# Surrogate-model predictions for possibly hypothetical materials

Calculations on a (10-10) slab of intermetallic Al5Ir3 (P6122, hexagonal) with ML-r2SCAN yield a surface energy of 1.82 J/m².
Calculations on zinc mercury lead oxide (ZnHgPbO4) (I-42m, tetragonal) with ML-r²SCANh (remark: without LO-TO splitting) yield a highest zone-center phonon frequency of 576 cm⁻¹.